Ra2SiO4 (space group P21/c, #14) / ML-DFT (r2SCAN) / direction-averaged coefficient of linear thermal expansion (CLTE) at room temperature 13.3 ppm/K
ZrAu2TeP (space group Pmmn) / ML-r2SCAN+rVV10 / heat of formation -0.55 eV per atom
amorphous Co63P22Ge15 / ML-DFT (r2SCAN) (remark: a learned potential made the glass; the modulus is about 15% above a fully relaxed glass's) / Young's modulus of elasticity 154 GPa
Si27.9Sc6.5O65.6 glass / ML-DFT (r2SCAN) (remark: a learned potential made the glass) / estimated electronic band gap taking tail states into account 4.50 eV
Si30.8Al3O66.2 glass / ML-DFT (r2SCAN) (remark: a learned potential made the glass) / formation energy -2.92 eV per atom
NdZrNi(1 0 3) (space group P4/nmm, #129) / ML-DFT (r2SCAN) / surface energy σ 1.35 J/m^2
Gd3Bi3As4P2O24 (space group P1) / ML-DFT (r2SCAN) / electron effective mass m* 2.57 m0
AgZr(BO3)2 (space group C2/c) / ML-DFT (r2SCAN) / bulk modulus 140 GPa
Ge2Si5As5 (space group P2/m, #10), vacant As site (Va_As), under the most favorable growth conditions for the defect / ML-r2SCAN with HSE06 band edges (remark: further charges may be stable) / formation energy for EF in the middle of the band gap 2.15 eV
a-SiO2/a-HfO2 (oxide layer: 50% Ba + 50% W, 3.6×10¹⁴ cations/cm²) / ML-DFT (r2SCAN) (remark: a learned potential made the glass; this method failed a lab check; the HfO2 is largely crystalline) / Vth shift -0.815 V
CaSnO3/KxNa1−xTaO3 (x = 0.5) heterostructure (substrate: BiSc0.75Lu0.25O3(001)) / an ML model of a dielectric-dependent hybrid + spin-orbit coupling (remark: this method failed a lab check) / valence band lineup (CaSnO3 measured from K0.5Na0.5TaO3) -0.61 eV
Sr2Gd3LuS8 (space group C2, #5) / ML-r2SCAN and r2SCAN+rVV10 / static dielectric constant κ 14.8
ZrMo2O8 (space group C2/m, #12), Zn-for-Zr substitution (Zn_Zr) / ML-r2SCAN+rVV10 with HSE06 band edges (remark: further charges may be stable) / acceptor ionization energy (0/1-) 1.26 eV
Co3NiAs4 (space group Pm) / ML-DFT (r2SCAN) / ħω_p 3.53 eV
Au2Sn3 (space group Pnma) / ML-DFT (r2SCAN) / bulk modulus 74 GPa
ZnMnSn2O6 (space group R-3, #148) / ML-r2SCAN+U / estimated electronic band gap 1.13 eV
Mo(P) alloy at 650 K / ML-DFT (r2SCAN) / free energy change per solute atom on segregation from the bulk to grain boundaries -1.80 eV
ScMgPd2Ga2 (space group P-3m1, #164) / ML-DFT (r2SCAN) / ħω_p 5.87 eV
monolayer phosphorene on ZrSiS / ML-r2SCAN+rVV10 / unrelaxed work of separation W_sep 0.31 J/m^2
CaZrxHf1−xO3 (x = 0.75)/BaSnxTi1−xO3 (x = 0.25) heterostructure (substrate: Ba0.5Pb0.5TiO3(001)) / an ML model of a dielectric-dependent hybrid + spin-orbit coupling (remark: this method failed a lab check) / conduction band lineup (BaSn0.25Ti0.75O3 measured from CaZr0.75Hf0.25O3) -2.33 eV
Al8BiP7 (space group F-43m, #216), C-for-P substitution (C_P) / ML-hybrid DFT (HSE06) (remark: further charges may be stable) / acceptor ionization energy (0/1-) 0.08 eV
amorphous Si73Ta14Al13 oxynitride with 37% N / an ML model of a learned potential / density 3.54 g/cm3
non-crystalline zirconium-copper (69 at.% Zr and 31 at.% Cu) / ML-DFT (r2SCAN) (remark: a learned potential made the glass) / formation energy 0.01 eV per atom
RbLiInF5(1 0 -1) (space group C2/c, #15) / ML-DFT (r2SCAN) / ionization energy 8.01 eV